Estimated by a model fitted to DFT

According to ML-predicted r²SCAN+rVV10, R-3m NaHoS2(10-14) on R3m MoS2(0001) has an interfacial work of separation of 0.31 J m-2. At the ML-predicted r²SCAN+rVV10 level, TiGe2(001) with a Cu(111) overlayer shows an interfacial work of separation of 2.92 J m-2. According to ML-predicted r²SCAN+rVV10, Zr(0001) with a HfRu(110) overlayer has an interfacial work of separation of 4.11 J m-2. At the ML-predicted r²SCAN+rVV10 level, La2Si2O7(011) with a ZrRu(110) overlayer (remark: this method failed a lab check: work of separation) shows an interfacial work of separation of 1.39 J m-2. At the ML-predicted r²SCAN+rVV10 level, Ag3Sn(021) with an Y2C(0001) overlayer shows an interfacial work of separation of 2.3 J m-2. At the ML-predicted r²SCAN+rVV10 level, Ni3Si(100) with a Ti2N(110) overlayer shows an interfacial work of separation of 4.74 J m-2. At the ML-predicted r²SCAN+rVV10 level, Fm-3m Rh(111) on Pnnm Pd2B(010) shows an interfacial work of separation of 3.7 J m-2. At the ML-predicted r²SCAN+rVV10 level, MgTa2O6(101) with an AlF3(01-12) overlayer shows an interfacial work of separation of 1.73 J m-2. At the ML-predicted r²SCAN+rVV10 level, BiCuS2(100) with a HfGe2(010) overlayer (remark: this method failed a lab check: work of separation) shows an interfacial work of separation of 1.88 J m-2. According to ML-predicted r²SCAN+rVV10, Cu(111) with a Ni3S2(01-12) overlayer has an interfacial work of separation of 2.47 J m-2. At the ML-predicted r²SCAN+rVV10 level, P63/mmc CuS(0001) on P-3m1 MgAl2C2(0001) (remark: this method failed a lab check: work of separation) shows an interfacial work of separation of 1.35 J m-2. At the ML-predicted r²SCAN+rVV10 level, the NbB(010) (CrB type)/CoAl(110) interface (remark: this method has passed no lab check, and failed one on pairs that react) shows an interfacial work of separation of 4.23 J m-2.